Values estimated by a neural network for possibly hypothetical materials (not first-principles results):

With ML-DFT (r2SCAN), we obtain for Tm3Cu3Bi4 (space group I-43d, no. 220) (remark: without LO-TO splitting) a maximum zone-center phonon frequency (no LO-TO splitting) of 186 cm-1.
With ML-DFT (r2SCAN), we obtain for Gd12P7 (space group P-6, no. 174) a bulk modulus of 72 GPa.